# Learned estimates of DFT results for materials that may not exist (not first-principles results)

ML-HSE06 gives trigonal Li<sub>2</sub>MnF<sub>6</sub> (lithium hexafluoromanganate(IV)) in P-3 a high-frequency dielectric constant of 2.49.

ML-r2SCAN predicts that cubic rubidium bismuth neptunium oxide Rb<sub>2</sub>BiNpO<sub>6</sub> in Fm-3m has a high-frequency dielectric constant of 5.73.

ML-HSE06 gives Zn2TeS3 in Cm a high-frequency dielectric constant of 7.05.

ML-r2SCAN gives orthorhombic RbBa<sub>2</sub>Hf<sub>2</sub>TaO<sub>9</sub> in Cmcm a high-frequency dielectric constant of 4.27.